Neural-network predictions for real and hypothetical materials (not calculations).

crystal  method  remark  result
interface between Er₀.₇B₀.₃O₀.₆N₀.₆ and gallium nitride  ML-r2SCAN with hybrid band edges  a learned potential made the glass; this method failed a lab check; 4f levels left out  conduction band discontinuity (Er₀.₇B₀.₃O₀.₆N₀.₆ relative to GaN) 1.21 eV
interface between Ta₀.₉Si₀.₁O₂.₄₅ and 1L molybdenum ditelluride  ML-r2SCAN with hybrid band edges  a learned potential made the glass; this method failed a lab check  conduction band discontinuity (Ta₀.₉Si₀.₁O₂.₄₅ relative to MoTe₂) 0.46 eV
interface between Hf₀.₈Ba₀.₂O₁.₈ and 1L molybdenum disulfide  ML-r2SCAN with hybrid band edges  a learned potential made the glass; this method failed a lab check  conduction band discontinuity (Hf₀.₈Ba₀.₂O₁.₈ relative to MoS₂) 3.10 eV
interface between Zn₀.₉Al₀.₁O₁.₀₅ and 4H-SiC  ML-r2SCAN with hybrid band edges  a learned potential made the glass; this method failed a lab check  conduction band discontinuity (Zn₀.₉Al₀.₁O₁.₀₅ relative to 4H-SiC) -1.65 eV
amorphous Ga0.5Si0.5O1.07N0.46 on GaN  ML-r2SCAN with hybrid band edges  a learned potential made the glass; this method failed a lab check  conduction band discontinuity (Ga₀.₅Si₀.₅O₁.₀₇N₀.₄₆ relative to GaN) 1.72 eV
amorphous Hf0.9Mg0.1O1.42Ga0.35 on Si  ML-r2SCAN with hybrid band edges  a learned potential made the glass; this method failed a lab check  conduction band discontinuity (Hf₀.₉Mg₀.₁O₁.₄₂Ga₀.₃₅ relative to Si) 1.22 eV
amorphous Al2Ti2O7 on Ge  ML-r2SCAN with hybrid band edges  a learned potential made the glass; this method failed a lab check  conduction band discontinuity (Al₂Ti₂O₇ relative to Ge) 1.59 eV
interface between La₀.₉Mg₀.₁O₁.₄₅ and silicon  ML-r2SCAN with hybrid band edges  a learned potential made the glass; this method failed a lab check  conduction band discontinuity (La₀.₉Mg₀.₁O₁.₄₅ relative to Si) 1.83 eV
interface between Sc₀.₈Zr₀.₂O₁.₃₇N₀.₁₅ and 4H-SiC  ML-r2SCAN with hybrid band edges  a learned potential made the glass; this method failed a lab check  conduction band discontinuity (Sc₀.₈Zr₀.₂O₁.₃₇N₀.₁₅ relative to 4H-SiC) 0.33 eV
interface between germanium dioxide and gallium antimonide  ML-r2SCAN with hybrid band edges  a learned potential made the glass; this method failed a lab check  conduction band discontinuity (GeO₂ relative to GaSb) 1.08 eV
interface between Y₀.₆Lu₀.₄O₁.₅ and 1L tungsten diselenide  ML-r2SCAN with hybrid band edges  a learned potential made the glass; this method failed a lab check  conduction band discontinuity (Y₀.₆Lu₀.₄O₁.₅ relative to WSe₂) 2.68 eV
interface between Si₀.₅Sm₀.₅O₁.₂₇N₀.₃₂ and InGaP₂  ML-r2SCAN with hybrid band edges  a learned potential made the glass; this method failed a lab check; 4f levels left out  conduction band discontinuity (Si₀.₅Sm₀.₅O₁.₂₇N₀.₃₂ relative to InGaP₂) 2.29 eV